# Approximate values from a learned model for real and hypothetical materials (not calculations)

Formula	Space group	Case	Theory	Remark	Result
dicalcium silicate	Pnma, #62	-	ML-r2SCAN, quasi-harmonic to first order	-	mean linear thermal expansion at 300 K by r2SCAN 7.9 10⁻⁶/K
TiAuP	P3m1, #156	-	ML-r2SCAN meta-GGA	-	phonon-limited resistivity at 300 K 40.0 μΩ cm
rhombohedral As(0001) on tetragonal Cu2ZnSnSe4(001), coincidence cell 2	-	-	ML-r2SCAN+rVV10	this method failed a lab check	work of separation 0.56 J/m²
Ba3Ni9Sb2P6O4	P-1	(1-11) surface	an ML model of the study of adsorption in HSE06 (starting from r2SCAN's structures)	-	adsorption energy of H by HSE06 -0.33 eV